Rough figures, taken from calculations and perturbed at random

At the approximate HSE06 level, the C_N-C_N pair in cubic BN shows a fixed-charge binding energy (q = +1) of 1.02 eV. According to approximate HSE06, a nearest-neighbor pair of a vacant O site and substitutional Mg on the Al sublattice in α-Al2O3 has a binding energy with the Fermi level at the conduction band's bottom of -0.05 eV. According to approximate HSE06, the first-neighbour pair formed by Si on the Ga sublattice and interstitial H in β-Ga2O3 has a binding energy when E_F lies at the conduction band's bottom of -0.11 eV. At the approximate HSE06 level, the Si_Hf-Ta_Hf pair in monoclinic HfO2 (remark: some electrons of Si_Hf–Ta_Hf(-3) may be the host's own; some electrons of Si_Hf(-2) may be the host's own) shows a binding energy at E_F = the conduction band's bottom of -0.37 eV. According to approximate HSE06, a complex of the Be-on-Si substitution and a single Ti atom replacing Si at nearest-neighbour separation in 4H-SiC has a neutral binding energy of 0.45 eV. At the approximate HSE06 level, a nearest-neighbor pair of a H_i interstitial and substitutional Zn on the Si sublattice in diamond cubic Si shows a fixed-charge binding energy for Zn_Si(-2) + H_i(+1) → Zn_Si–H_i(-1) of 1.81 eV. At the approximate HSE06 level, the nearest-neighbour pair of F on the O sublattice and substitutional Hf on the Si site in alpha-quartz SiO2 shows a binding energy (positive if they attract) (F_O(+1) + Hf_Si(0) → F_O–Hf_Si(+1)) of 1.16 eV. According to approximate HSE06, a single Ca atom replacing Y paired with substitutional F on the O site at nearest-neighbour distance in bixbyite Y2O3 (remark: a level of Ca_Y–F_O(-1) may be missing) has an energy released by the reaction Ca_Y(-1) + F_O(0) → Ca_Y–F_O(-1) of 0.27 eV. According to approximate HSE06, the nearest-neighbour configuration of one C atom in place of a host As atom and Te occupying one As site in CuAu-I ordered InGaAs2 (an ordered alloy) has a binding energy of the neutral pair of 0.84 eV. According to approximate HSE06, a single C interstitial with Mg on the C sublattice as its nearest neighbour in diamond (remark: Mg_C–C_i(+2) has rearranged away from the named sites) has a binding energy (Fermi level at the valence band's top) of 8 eV. According to approximate HSE06, In on Ga's site next to interstitial N in wurtzite GaN (remark: In_Ga–N_i(-1) is lower with its parts further apart) has a charge-conserving binding energy for In_Ga(0) + N_i(-1) → In_Ga–N_i(-1) of -0.17 eV. According to approximate HSE06, a complex of the Sn_Ge substitutional defect and substitutional N on the Ge site at nearest-neighbour separation in germanium has a neutral-state association energy of 0.31 eV.